Estimated by a model fitted to DFT

Crystal, Method, Remark, Result
monoclinic NbTe₂ (20-1) with a cubic Nb₃Sn (111) overlayer, estimated r2SCAN+rVV10, -, work of interfacial separation 2.1 J m-2
Fm-3m PtSn2(111) on Fm-3m TiN(100), estimated r2SCAN+rVV10, -, work of interfacial separation 0.91 J m-2
P42/mnm RuO2(100) on P-6m2 ZrTe(10-11), estimated r2SCAN+rVV10, -, work of interfacial separation 4.32 J m-2
rhombohedral RbTbSe₂ (11-20) with an orthorhombic RuAl₂ (101) overlayer, estimated r2SCAN+rVV10, -, work of interfacial separation 1.04 J m-2
orthorhombic Rh₂S₃ (001) with a tetragonal CuGaS₂ (110) overlayer, estimated r2SCAN+rVV10, -, work of interfacial separation 0.89 J m-2
cubic NbC (100) with a monoclinic Co₂Al₉ (001) overlayer, estimated r2SCAN+rVV10, -, work of interfacial separation 2.37 J m-2
cubic CdTe (111)A with a cubic YIr₂ (111) overlayer, estimated r2SCAN+rVV10, this method failed a lab check: work of separation, work of interfacial separation 2.19 J m-2
tetragonal AgInS₂ (110) with a cubic Y₂C₃ (110) overlayer, estimated r2SCAN+rVV10, this method failed a lab check: work of separation, work of interfacial separation 2.04 J m-2
tetragonal BaO₂ (001) with an orthorhombic Rh₂O₃ (100) overlayer, estimated r2SCAN+rVV10, -, work of interfacial separation 1.76 J m-2
cubic TiTc (110) with a tetragonal Ti₅Si₄ (001) overlayer, estimated r2SCAN+rVV10, -, work of interfacial separation 3.84 J m-2
tetragonal zirconia-type HfO₂ (101)–Y (0001) interface, estimated r2SCAN+rVV10, this method failed a lab check: a work of adhesion's change between two substrates, work of separation (WoS) 2.13 J m-2
hexagonal CdSe (11-20) with an orthorhombic ZnAs (100) overlayer, estimated r2SCAN+rVV10, -, work of interfacial separation 0.64 J m-2
monoclinic As₂Te₃ (100) with a cubic LaMg (100) overlayer, estimated r2SCAN+rVV10, this method failed a lab check: work of separation, work of interfacial separation 2.38 J m-2
rhombohedral RbErS₂ (0001) with a cubic PbS (100) overlayer, estimated r2SCAN+rVV10, -, work of interfacial separation 0.22 J m-2
cubic CuCl (110) with a tetragonal InGaSb₂ (112) [zincblende (110)] overlayer, estimated r2SCAN+rVV10, -, work of interfacial separation 0.35 J m-2
tetragonal CoPt (100) with a tetragonal NbAs (103) overlayer, estimated r2SCAN+rVV10, -, work of interfacial separation 2.99 J m-2
cubic ZrRh₃ (100) with a cubic TiN (100) overlayer, estimated r2SCAN+rVV10, -, work of interfacial separation 2.73 J m-2
trigonal HfSe₂ (0001) with an orthorhombic ZrSi (010) overlayer, estimated r2SCAN+rVV10, this method failed a lab check: work of separation, work of interfacial separation 0.35 J m-2
Imma BaAg2(011) on I-42m Zr3GeO8(101), estimated r2SCAN+rVV10, this method failed a lab check: work of separation, work of interfacial separation 1.89 J m-2
orthorhombic InI (001) with a tetragonal LuVO₄ (100) overlayer, estimated r2SCAN+rVV10, -, work of interfacial separation 0.58 J m-2
orthorhombic Cu₂SnTe₃ (010) with a cubic LaRh₂ (110) overlayer, estimated r2SCAN+rVV10, -, work of interfacial separation 1.91 J m-2
orthorhombic FeAs₂ (001) with a cubic ThRh₃ (111) overlayer, estimated r2SCAN+rVV10, this method failed a lab check: work of separation, work of interfacial separation 3.57 J m-2
monoclinic NdPO₄ (010) with a cubic TiTc (110) overlayer, estimated r2SCAN+rVV10, this method failed a lab check: work of separation, work of interfacial separation 1.36 J m-2
orthorhombic SrSn (001) with a cubic Pb (100) overlayer, estimated r2SCAN+rVV10, -, work of interfacial separation 1.02 J m-2
tetragonal Fe₂B (101) with a cubic Au (110) overlayer, estimated r2SCAN+rVV10, -, work of interfacial separation 2.93 J m-2
R-3m LiPb(11-20) on Pmc21 AlGaN2(100) [wurtzite (11-20)], estimated r2SCAN+rVV10, this method failed a lab check: work of separation, work of interfacial separation 1.12 J m-2
tetragonal Y₂Ge₂O₇ (001) with a tetragonal Ta₄N₅ (001) overlayer, estimated r2SCAN+rVV10, this method failed a lab check: work of separation, work of interfacial separation 2.03 J m-2
tetragonal LaCuOS (001) with a cubic KMgH₃ (100) overlayer, estimated r2SCAN+rVV10, -, work of interfacial separation 0.98 J m-2
tetragonal ZrH₂ (101) with a cubic LaB₆ (111) overlayer, estimated r2SCAN+rVV10, -, work of interfacial separation 1.77 J m-2
tetragonal Nb₄O₅ (201) with a cubic Co₂FeSi (111) overlayer, estimated r2SCAN+rVV10, -, work of interfacial separation 2.72 J m-2
cubic K₂PdCl₆ (111) with a cubic V₃Ge (111) overlayer, estimated r2SCAN+rVV10, this method failed a lab check: work of separation, work of interfacial separation 2.37 J m-2
tetragonal Cu₂ZnSnS₄ (100) with an orthorhombic CaTiO₃ (010) overlayer, estimated r2SCAN+rVV10, -, work of interfacial separation 0.41 J m-2